{"compound": "BaCaPtAl", "space_group": "P2/m, No. 10", "system": "platinum–aluminum anti-site defect pair, charge: 0", "method": "ML-DFT-r2SCAN", "energy to exchange two nearby atoms [eV]": 1.31}
{"compound": "Mg2GdO4", "space_group": "P31m, No. 157", "system": "gadolinium–magnesium anti-site defect pair, charge: 0", "method": "ML-DFT-r2SCAN", "energy to exchange two nearby atoms [eV]": 0.90}
{"compound": "NbON", "space_group": "C2/m, No. 12", "system": "nitrogen–oxygen anti-site defect pair, charge: 0", "method": "ML-DFT-r2SCAN", "energy to exchange two nearby atoms [eV]": 0.44}
{"compound": "Ba4ScAg3Ge", "space_group": "Fm-3m, No. 225", "system": "scandium–germanium anti-site defect pair, charge: 0", "method": "ML-DFT-r2SCAN", "energy to exchange two nearby atoms [eV]": 1.50}
{"compound": "MnGaBi", "space_group": "P4/nmm, No. 129", "system": "gallium–bismuth anti-site defect pair, charge: 0", "method": "ML-DFT-r2SCAN", "energy to exchange two nearby atoms [eV]": 0.77}
{"compound": "WSe2", "space_group": "P63/mmc, No. 194", "system": "tungsten–selenium anti-site defect pair, charge: 0", "method": "ML-r²SCAN+rVV10", "energy to exchange two nearby atoms [eV]": 9.48}
{"compound": "At2ZnSiS4", "space_group": "Pc, No. 7", "system": "astatine–zinc anti-site defect pair, charge: 0", "method": "ML-DFT-r2SCAN", "energy to exchange two nearby atoms [eV]": 2.34}
{"compound": "ScInO3", "space_group": "C2/c", "system": "In and Sc on each other's sites, charge: 0", "method": "ML-DFT-r2SCAN", "energy to exchange two nearby atoms [eV]": 0.08}
{"compound": "BaSr2PbTe4", "space_group": "Cmmm", "system": "Ba and Pb on each other's sites, charge: 0", "method": "ML-DFT-r2SCAN", "energy to exchange two nearby atoms [eV]": -0.13}
{"compound": "Ti2Mo3", "space_group": "Fdd2, No. 43", "system": "molybdenum–titanium anti-site defect pair, charge: 0", "method": "ML-DFT-r2SCAN", "energy to exchange two nearby atoms [eV]": 0.00}
{"compound": "Pa3ThSb5", "space_group": "P63/mcm", "system": "Pa and Th on each other's sites, charge: 0", "method": "ML-r²SCAN+rVV10", "energy to exchange two nearby atoms [eV]": 0.37}
{"compound": "BaRhZn3", "space_group": "Imma, No. 74", "system": "rhodium–barium anti-site defect pair, charge: 0", "method": "ML-DFT-r2SCAN", "energy to exchange two nearby atoms [eV]": 4.16}
{"compound": "ZrMnSbP", "space_group": "P3m1, No. 156", "system": "manganese–phosphorus anti-site defect pair, charge: 0", "method": "ML-DFT-r2SCAN", "energy to exchange two nearby atoms [eV]": 3.45}
{"compound": "Ti3Si2", "space_group": "P4/mbm, No. 127", "system": "titanium–silicon anti-site defect pair, charge: 0", "method": "ML-DFT-r2SCAN", "energy to exchange two nearby atoms [eV]": 4.37}
{"compound": "Sr6Zn23P", "space_group": "Fm-3m, No. 225", "system": "strontium–zinc anti-site defect pair, charge: 0", "method": "ML-DFT-r2SCAN", "energy to exchange two nearby atoms [eV]": 2.51}
{"compound": "Rh3In2", "space_group": "P63/mmc, No. 194", "system": "indium–rhodium anti-site defect pair, charge: 0", "method": "ML-DFT-r2SCAN", "energy to exchange two nearby atoms [eV]": 1.53}
{"compound": "KNaMgGeTe4", "space_group": "P-1, No. 2", "system": "germanium–potassium anti-site defect pair, charge: 0", "method": "ML-DFT-r2SCAN", "energy to exchange two nearby atoms [eV]": 2.10}
{"compound": "Ti2CN4", "space_group": "P-1", "system": "C and Ti on each other's sites, charge: 0", "method": "ML-DFT-r2SCAN", "energy to exchange two nearby atoms [eV]": 3.53}
{"compound": "Ni2SrGeSe4", "space_group": "I-42m, No. 121", "system": "nickel–strontium anti-site defect pair, charge: 0", "method": "ML-DFT-r2SCAN", "energy to exchange two nearby atoms [eV]": 2.44}
{"compound": "BaCd2As2", "space_group": "Pnma, No. 62", "system": "arsenic–cadmium anti-site defect pair, charge: 0", "method": "ML-DFT-r2SCAN", "energy to exchange two nearby atoms [eV]": 2.59}
{"compound": "CaCu3Co4O12", "space_group": "Im-3, No. 204", "system": "cobalt–copper anti-site defect pair, charge: 0", "method": "ML-r²SCAN+U", "energy to exchange two nearby atoms [eV]": 0.45}
{"compound": "TlY(SeO4)2", "space_group": "P-3m1, No. 164", "system": "selenium–thallium anti-site defect pair, charge: 0", "method": "ML-DFT-r2SCAN", "energy to exchange two nearby atoms [eV]": 3.85}
{"compound": "ordered Hf0.75Zr0.25O2", "space_group": "P1, No. 1", "system": "hafnium–zirconium anti-site defect pair, charge: 0", "method": "ML-DFT-r2SCAN", "energy to exchange two nearby atoms [eV]": 0.01}
{"compound": "SrPd2Ge2", "space_group": "I4/mmm, No. 139", "system": "palladium–strontium anti-site defect pair, charge: 0", "method": "ML-DFT-r2SCAN", "energy to exchange two nearby atoms [eV]": 3.61}